Machine-learning estimates (not calculations)

Calculations on Au6Sr2Zn3 [R-3c] with ML-DFT (r2SCAN) yield a plasma frequency of 4.14 eV.
Calculations on Co3In2Sn [R-3m] with ML-DFT (r2SCAN) yield a plasma frequency of 3.00 eV.
Calculations on Ta3In2Cu12Pt3Rh2 [P6/m] with ML-DFT (r2SCAN) yield a plasma frequency of 2.79 eV.
With ML-DFT (r2SCAN), we obtain for Ge4Zn3Ga4 [C2/m] a plasma frequency of 3.94 eV.
Calculations on Mg2Ti4Mo3Pt3 [I4mm] with ML-DFT (r2SCAN) yield a plasma frequency of 3.20 eV.
Calculations on MgRhSc2 [P4/mmm] with ML-DFT (r2SCAN) yield a plasma frequency of 4.25 eV.
With ML-DFT (r2SCAN), we obtain for AuIn4PtSc2 [Amm2] a plasma frequency of 3.27 eV.
Calculations on Ga6Rh9RuSi2 [P4/nmm] with ML-DFT (r2SCAN) yield a plasma frequency of 3.75 eV.
With ML-DFT (r2SCAN), we obtain for InY2Zn [P4/mmm] a plasma frequency of 3.49 eV.
Calculations on Co2Ge7Lu3 [Cmmm] with ML-DFT (r2SCAN) yield a plasma frequency of 3.93 eV.
Calculations on Ag2Se6Sn3Y [C2/m] with ML-r2SCAN+rVV10 yield a plasma frequency of 2.35 eV.
With ML-r2SCAN+rVV10, we obtain for SeZr2 [P63/mmc] a plasma frequency of 2.09 eV.